Rough figures, taken from calculations and perturbed at random

approximate HSE06 gives a nearest-neighbor pair of C at a N site and Al substituting for B in hexagonal BN a fixed-charge binding energy (q = 0) of -0.35 eV.

approximate HSE06 gives the first-neighbour pair formed by the N interstitial and interstitial N in wurtzite AlN [P63mc] a ε(0/-1) measured down from the conduction band edge of 1.69 eV.

approximate HSE06 gives the B_Si-C_i complex in diamond cubic Si a pair binding energy (B_Si(-1) + C_i(+1) + h⁺ → B_Si–C_i(+1)) of 1.92 eV.

approximate HSE06 predicts that the +1 state of H_int in GaN (wurtzite) has an energy barrier for diffusion (excluding formation) (within the (0 0 1) plane) of 1.08 eV.